# Predictions of a model fitted to DFT for materials that may not exist (not calculations)

(010)-oriented CaLaO₆RuZn surface [Pc, no. 7] by ML-r2SCAN => VBM depth below vacuum 5.54 eV
(01-11)-oriented AgLiO surface [P-3, no. 147] by ML-r2SCAN => VBM depth below vacuum 4.44 eV
BaZrN2 [P4/nmm], (001) surface by ML-r²SCAN+rVV10 => VBM depth below vacuum 2.27 eV
(100)-oriented FeFr₃H₆ surface [Fm-3m, no. 225] by ML-r2SCAN => VBM depth below vacuum 2.48 eV